Surrogate-model predictions

ML-estimated HSE06 run on wurtzite AlN, Be_Al-Na_Al pair (remark: shallow levels aren't counted) finished: transition level above valence band (0/-1) = 1.16 eV
ML-estimated HSE06 run on crystalline InGaZnO4, with Ga and Zn ordered in rows, 1NN complex of Hf on the In sublattice with the K_In substitutional defect (remark: shallow levels aren't counted) finished: 0/-1 thermodynamic level (from VBM) = 0.75 eV
ML-HSE06 run on monoclinic HfO2, interstitial Mn paired with a N_i interstitial (remark: shallow levels aren't counted) finished: position of the -2/-3 level above the VBM = 4.58 eV
ML-HSE06 run on Si-I, substitutional chlorine on the silicon sublattice paired with selenium substituting for silicon (remark: shallow levels aren't counted) finished: ε(+1/0) − E_V = 0.98 eV
ML-predicted HSE06 run on α-quartz SiO2, substitutional Sc on the Si site paired with a single K interstitial at nearest-neighbour distance (remark: shallow levels aren't counted) finished: 0/-2 level relative to the VBM = 7.3 eV
ML-HSE06 run on wurtzite GaN, extra Li atom between lattice sites in the first coordination shell of the Ta_Ga substitutional defect (remark: shallow levels aren't counted) finished: ε(+2/+1) − E_V = 2.4 eV
ML-predicted HSE06 run on monoclinic ZrO2 [P21/c], 1NN complex of P at a site normally held by O with one F atom in an interstitial position (remark: shallow levels aren't counted) finished: transition level above valence band (+5/+4) = 0.88 eV
estimated HSE06 run on HfZrO4 [Pc], 1NN complex of a single K atom replacing Hf with one Sc atom in place of a host Zr atom, an ordered alloy (remark: shallow levels aren't counted) finished: +1/0 charge-state transition energy above the VBM = 0.76 eV
estimated HSE06 run on α-Al2O3, nearest-neighbor pair of substitutional yttrium on the aluminum sublattice and a hafnium atom occupying an aluminum site (remark: shallow levels aren't counted) finished: thermodynamic charge transition level (+1/0) from the valence band = 6.46 eV